Estimates, from a fitted model

ML-estimated bulk modulus [GPa]:
Eu₃HBr₁₀ 19.7
cubic Ni₂Ge₃N (P4₁32, No. 213) 142
Ba₆Ti₂MnTeO₁₃ 96
Ca₃Al₂Si₆O₁₈ 134
Dy0.8Yb0.2SI (Pmmn) 25.1
TlAlTe₂ 23.0
InSbSeSBr₂ 21.6
SmTe2 (Pc) 61
Er₄Hf₆Se₂₁ 37.5
Sr₄Ta₂WO₁₂ 119
MgP2Se6 20.7
TmFeLuRbO₅ 110
Ir₀.₅Ru₀.₅ 330
Tb₇Yb₃ 24.2
Co₀.₁Sr₀.₉O 98
Li₁₆.₄₂O₀.₃₂Si₃.₆₈ 29.8
Cr3CoAg3Se7 61
MnSr1.7Ca0.3O4 133
orthorhombic EuMgN₃ (Pnma, No. 62) 111
Ga₂SnCl₈ 13.1
K6SO12 27.8
Bi2TeBr 37.1
Zn₀.₇₆₈Ba₀.₁₉₂Cu₀.₀₃Pb₀.₀₁CO₃ 91
BeBGa 132